Machine-learning estimates for known or invented materials

With ML-r²SCAN, we obtain for Sm3Ir4Si4 (0 0 1) (Immm) a work function of 2.7 eV.
Calculations on the (010) surface of VCo2AlB4 (Pmmm) with ML-r²SCAN yield a work function of 4.4 eV.